Estimates, from a fitted model

Columns: ML-estimated bandgap [eV]; ML-estimated average atomic volume [Å³ per atom]; ML-estimated Debye temperature [K]; ML-estimated total thermal conductivity [W/(cm K)]; ML-estimated static dielectric constant
NaSb(AsS3)2 = 2.0 24 200 0.0084 21.2
CuGaSiTe4 = 1.2 28 210 0.0252 12.3
Na2Sr0.95Ba0.05MgP2O8 = 7.5 11.7 550 0.0226 8.9
BiCrS3 = 0.63 20 260 0.0103 36.9
Cd0.5Cu0.5O = 1.6 11.7 340 0.062 13.9
RbSrCl3 = 7.6 33 200 0.0129 6.6
Cd0.88Hg0.12Se = 1.2 28 180 0.0193 11.1
EuS0.75Se0.25 = 1.8 27 260 0.0263 12.4